Rough figures, taken from calculations and perturbed at random.

When CdTe/Hg0.5625Cd0.4375Te on CdTe(001) is treated with approximate HSE06 + SOC, the hole barrier from the first layer into the second is about -0.15 eV.
Next is the β-AlGaO3/β-(AlxGa1−x)2O3 (x = 0.125) heterojunction on a (−201) β-Al0.25Ga1.75O3 substrate (remark: this method failed a lab check: barrier for holes), where approximate dielectric-dependent hybrid + SOC puts the hole barrier from the first layer into the second at about -0.15 eV.
Next is the In0.9375Ga0.0625P0.5625Sb0.4375/In0.5Ga0.5P0.3125Sb0.6875 heterojunction on a (001) GaSb substrate, where approximate HSE06 + SOC puts the hole barrier from the first layer into the second at -0.37 eV.
For the hole barrier from the first layer into the second for the β-Ga2O3/β-Al0.5In0.25Ga1.25O3 heterojunction on a (001) β-Al0.25Ga1.75O3 substrate (remark: this method failed a lab check: barrier for holes), the approximate dielectric-dependent hybrid + SOC value is about -0.20 eV.
The hole barrier from the first layer into the second for the BaZrO3/SrZrO3 heterojunction on a (001) BaZrO3 substrate, according to approximate dielectric-dependent hybrid + SOC, is about 0.20 eV.
Note that the approximate HSE06 + SOC hole barrier from the first layer into the second for the In0.5Al0.3125Ga0.1875P/AlxGa1−xAs (x = 0.4375) heterojunction on a (001) GaAs substrate is about -0.34 eV.
If approximate HSE06 + SOC is used for the InxGa1−xAs (x = 0.9375)/InAs1−xPx (x = 0.1875) heterojunction on a (001) GaAs0.125Sb0.875 substrate, the resulting hole barrier from the first layer into the second is about -0.07 eV.
Going by approximate HSE06 + SOC, the hole barrier from the first layer into the second for the ZnO/MgxZn1−xO (x = 0.1875) heterojunction on a (0001) GaN substrate (remark: this method failed a lab check: barrier for holes) should be 0.1 eV.
For the β-AlInxGa1−xO3 (x = 0.25)/β-Ga2O3 heterojunction on a (010) β-Ga2O3 substrate (remark: this method failed a lab check: barrier for holes), approximate dielectric-dependent hybrid + SOC gives the hole barrier from the first layer into the second as -0.4 eV.
Based on approximate HSE06 + SOC, the hole barrier from the first layer into the second for the InxGa1−xAs (x = 0.375)/AlAs1−xSbx (x = 0.625) heterojunction on a (001) InP substrate is estimated at -0.04 eV.
Property: hole barrier from the first layer into the second; system: the Cd0.4375Mg0.5625Se0.625Te0.375/Hg0.375Cd0.625S0.625Te0.375 heterojunction on a (001) GaSb substrate; approximate HSE06 + SOC value: -0.3 eV.
